Surrogate-model predictions

estimated r²SCAN+rVV10 predicts that Pm-3m SrMg(100) on Im-3m Nb(110) has an interface separation energy of 2.14 J/m².
estimated r²SCAN+rVV10 gives I4/mcm Ni2B(110) on Fm-3m Cu(110) an interface separation energy of 4.08 J/m².
estimated r²SCAN+rVV10 gives I4/mcm Zr2Si(101) on Immm Sr2PdO3(001) (remark: this method failed a lab check: work of separation) an interface separation energy of 1.67 J/m².
estimated r²SCAN+rVV10 gives tetragonal KN$_{3}$(001) with a face-centered cubic Au(111) overlayer (remark: this method failed a lab check: work of separation) an interface separation energy of 0.37 J/m².
estimated r²SCAN+rVV10 predicts that Pm-3m VTc(111) on Cmc21 Ag2GeS3(100) (remark: this method failed a lab check: work of separation) has an interface separation energy of 2.54 J/m².
estimated r²SCAN+rVV10 predicts that the Pt(111)–ReB$_{2}$(10$\bar{1}$0) interface (remark: this method has passed no lab check, and failed one on pairs that react) has a work of interfacial separation per unit area of 4.61 J/m².
estimated r²SCAN+rVV10 predicts that hexagonal Hf(0001) with a D03 LaMg$_{3}$(100) overlayer has an interface separation energy of 2.28 J/m².
estimated r²SCAN+rVV10 gives orthorhombic Ag$_{3}$AsS$_{4}$(010) with a CaF2-type NiSi$_{2}$(111) overlayer (remark: this method failed a lab check: work of separation) an interface separation energy of 1.44 J/m².
estimated r²SCAN+rVV10 gives Pnma LaGaO3(001) on P21/c Sr2B2O5(001) an interface separation energy of 1.29 J/m².
estimated r²SCAN+rVV10 gives P6222 TaGe2(10-11) on R-3m KDyS2(10-11) (remark: this method failed a lab check: work of separation) an interface separation energy of 0.86 J/m².
estimated r²SCAN+rVV10 predicts that cubic TmMg(100) with a cubic Ir(111) overlayer has an interface separation energy of 4.56 J/m².
estimated r²SCAN+rVV10 predicts that cubic TiRu(110) with a CrB-type TaB(111) overlayer has an interface separation energy of 4.72 J/m².
estimated r²SCAN+rVV10 predicts that the Fe(110)–tungsten carbide-structured TaN(10$\bar{1}$0) interface (remark: this method has passed no lab check, and failed one on pairs that react) has a work of interfacial separation per unit area of 3.08 J/m².
estimated r²SCAN+rVV10 gives hexagonal NbAu$_{2}$(10$\bar{1}$0) with an orthorhombic Zr$_{2}$Se(100) overlayer an interface separation energy of 3.05 J/m².
estimated r²SCAN+rVV10 predicts that tetragonal LiOH(001) with a t-HfO$_{2}$(001) overlayer has an interface separation energy of 0.68 J/m².
estimated r²SCAN+rVV10 gives P-3m1 Ti2O(10-10) on Cmc21 Mg2PN3(100) (remark: this method failed a lab check: work of separation) an interface separation energy of 2.05 J/m².
estimated r²SCAN+rVV10 gives trigonal Ta$_{2}$C(0001) with an AlB2-type ThNi$_{2}$(10$\bar{1}$0) overlayer an interface separation energy of 5.26 J/m².
estimated r²SCAN+rVV10 gives matlockite-type CaHBr(001) with a tetragonal Zr$_{3}$Te(110) overlayer (remark: this method failed a lab check: work of separation) an interface separation energy of 0.53 J/m².
estimated r²SCAN+rVV10 gives the Pt(001)–Al-ended Ti$_{3}$AlC$_{2}$(0001) interface (remark: this method has passed no lab check, and failed one on pairs that react) a work of interfacial separation per unit area of 5.58 J/m².
estimated r²SCAN+rVV10 predicts that orthorhombic Ca$_{2}$Sn(001) with a hexagonal FeSn(20$\bar{2}$1) overlayer (remark: this method failed a lab check: work of separation) has an interface separation energy of 1.42 J/m².
estimated r²SCAN+rVV10 gives CrB-type NiB(111) with a hexagonal Mg(0001) overlayer an interface separation energy of 2.14 J/m².
estimated r²SCAN+rVV10 gives tetragonal Mo$_{5}$Si$_{3}$(110) with a cubic Ni$_{3}$Ge(100) overlayer an interface separation energy of 5.25 J/m².
estimated r²SCAN+rVV10 predicts that cubic RbF(100) with a cubic HoTe(100) overlayer (remark: this method failed a lab check: work of separation) has an interface separation energy of 0.42 J/m².
estimated r²SCAN+rVV10 gives delafossite PtCoO$_{2}$(0001) with a tetragonal Fe$_{2}$B(101) overlayer an interface separation energy of 5.48 J/m².